Compound & Symmetry & System & Method & Remark & Result \\
\hline
Tl2InBTe5 & P-1 & - & ML-r2SCAN+rVV10 & - & shear modulus 9 GPa \\
Sn$_8$Au$_3$Bi$_2$ & C2/m, #12 & - & ML-DFT (r2SCAN) & - & plasma frequency 4.3 eV \\
CoAl(110) on B-ended ZrB2(0001) (aluminium diboride structure) & - & - & ML-r2SCAN+rVV10 & this method failed a lab check & ideal work of separation 4.7 J m⁻² \\
TaS$_2$Se$_2$ & C2/c, #15 & - & ML-r2SCAN+rVV10 & - & ΔH$_f$ -0.7 eV per atom \\
Cu2Al5 & P-3m1 & (0001) surface & an ML model of the study of adsorption in HSE06+D4 (starting from r2SCAN's structures) & - & O adsorption energy (HSE06+D4) -1.6 eV \\
Be$_2$PdO$_3$ & Immm, #71 & (0 1 1) surface, from the bulk band edges & ML-hybrid DFT (HSE06) & - & ionization potential 6.3 eV \\
K$_3$P(0001) grown on 6H SiC(0001)A, lattice match 2 & - & - & ML-r2SCAN+rVV10 with HSE06 band edges & - & VBO (K$_3$P − SiC) 0.2 eV \\
Zr$_3$BiS & Cmcm, #63 & (1 0 0) surface & ML-DFT (r2SCAN) & - & WF 3.6 eV \\
InP–In$_{0.125}$Al$_{0.625}$Ga$_{0.25}$As$_{0.375}$P$_{0.625}$ heterointerface, pseudomorphic on GaAs(001) & - & - & ML-HSE06 + spin-orbit coupling & this method failed a lab check & CBO (In$_{0.125}$Al$_{0.625}$Ga$_{0.25}$As$_{0.375}$P$_{0.625}$ − InP) 0.3 eV \\
MgMnScO$_4$ & P2/m, #10 & - & ML-r2SCAN+U & - & effective mass of electrons 2.0 m_0 \\
CoWBO$_6$ & P321, #150 & oxygen vacancy hopping, ion charge: -2, path: the easiest & ML-r2SCAN+U on a learned potential's paths & - & E$_{mig}$ 1.3 eV \\
BiScTe3 & Pnma & - & ML-HSE06, on the structure from r2SCAN+rVV10 & - & high-frequency dielectric constant (HSE06) 12 \\
ZnBeTe2 & P-4m2 & - & ML-HSEsol & without LO-TO splitting & ω$_{max}$(Γ) 477 cm⁻¹ \\
IrSbS & P213 & (100) surface & ML-DFT (r2SCAN) & - & ionization potential 5.1 eV \\
Fe$_4$Rh$_5$ & I4/mmm, #139 & - & ML-DFT (r2SCAN) & - & plasma frequency 4.2 eV \\
Ni$_3$B(011)/CaCd$_2$P$_2$(0001) & - & - & ML-r2SCAN+rVV10 with HSE06 band edges & this method failed a lab check & n-type barrier height 0.8 eV \\
amorphous Al35Si32Ti24P9 oxide & - & - & ML-r2SCAN+rVV10 & a learned potential made the glass & formation energy -3.1 eV per atom \\
InMo2O7F & P2/c & - & ML-DFT (r2SCAN) & - & effective mass of electrons 2.2 m_0 \\
MgBaTe2 & I-42d & - & ML-r2SCANh & - & ε(0) 12 \\
BaMgPd$_2$ & Pnma, #62 & - & ML-DFT (r2SCAN) & - & shear modulus 20 GPa \\
ordered SrZr$_{0.125}$Ti$_{0.875}$O$_3$ & I4mm, #107 & oxygen vacancy hopping, ion charge: -2, path: the easiest & ML-HSE06 on a learned potential's paths & - & E$_{mig}$ 0.6 eV \\
RbSmSiSe$_4$ & P2$_1$, #4 & - & ML-r2SCAN+rVV10 & - & bulk modulus B 24 GPa \\
CrSiSe$_2$F & P4/mmm, #123 & - & ML-DFT (r2SCAN) & - & ΔH$_f$ -0.9 eV per atom \\
HoNb$_9$Pd$_3$PbAu & P1, #1 & - & ML-DFT (r2SCAN) & - & bulk modulus B 156 GPa \\